Output of a DFT surrogate (not simulated directly)

[ML-r2SCAN meta-GGA] Ba20 Bi7 O26 (Fm-3m): magnetic moment = 0.00 Bohr magnetons per atom
[ML-r2SCAN meta-GGA] N1 Sc3 Sn1 (P4/mbm): magnetic moment = 0.01 Bohr magnetons per atom
[ML-r2SCAN meta-GGA] GeSeS (I212121): magnetic moment = 0.00 Bohr magnetons per atom
[ML-r2SCAN meta-GGA] Hf3PN6 (Cmc21): magnetic moment = 0.00 Bohr magnetons per atom